* U3MgCs4N8 (R-3m): ML-r²SCAN CBM effective mass 3.0 m_0
* STe (Cmc2_1): ML-r²SCAN, over all directions CBM effective mass 0.49 m_0
* Bi2LuO4Cl (P4/mmm): ML-r²SCAN CBM effective mass 0.28 m_0
* Au2K3RbSb2 (Pm): ML-r²SCAN+rVV10 CBM effective mass 0.36 m_0
* LiGeAsTe (Pca21): ML-r²SCAN CBM effective mass 0.57 m_0
* Sn3Tl2P2O6F6 (P-1): ML-r²SCAN+rVV10 CBM effective mass 1.09 m_0
* Dy3K3Se10S2 (Pm): ML-r²SCAN CBM effective mass 0.35 m_0
* Na2TeP2SeO10 (P21/c): ML-r²SCAN CBM effective mass 3.6 m_0
* CsRb4CuP2 (P63/mmc): ML-r²SCAN+rVV10 CBM effective mass 0.28 m_0
* GaAsS4 (I222): ML-r²SCAN+rVV10 CBM effective mass 0.99 m_0
* V2PtO7 (P2_1/c): ML-r²SCAN CBM effective mass 1.47 m_0
* In2Al2Si3Te3P2 (Pc): ML-HSE06 with spin-orbit coupling where it matters, over all directions CBM effective mass 0.40 m_0
* MoMgRa2O6 (Fm-3m): ML-r²SCAN CBM effective mass 1.29 m_0
* NaTlGa2Te4 (I422): ML-r²SCAN+rVV10, without spin-orbit coupling, over all directions CBM effective mass 0.30 m_0
* HgAs2S4 (P21/c): ML-HSE06 with spin-orbit coupling where it matters, over all directions CBM effective mass 0.65 m_0
* RhPtCuS4 (Imma): ML-r²SCAN CBM effective mass 0.44 m_0
* Bi12HgSr7Sb4O48 (P-31m): ML-r²SCAN CBM effective mass 0.45 m_0
* C7H7Cu3 (Pca2_1): ML-r²SCAN+rVV10 CBM effective mass 1.35 m_0
* Ga2Sm2CaO7 (Cc): ML-r²SCAN CBM effective mass 0.45 m_0
* Mn2PICl (C2/m): ML-r²SCAN+rVV10 CBM effective mass 1.12 m_0
* cadmium bromide (CdBr2) (R-3m): ML-r²SCAN+U+rVV10 CBM effective mass 0.30 m_0
* BaCuSi4O10 (P4/ncc): ML-r²SCAN CBM effective mass 36 m_0
* SnMgCaSiP4 (Pc): ML-r²SCAN CBM effective mass 0.71 m_0
* Cu2AgF11 (I4/mcm): ML-r²SCAN CBM effective mass 1.48 m_0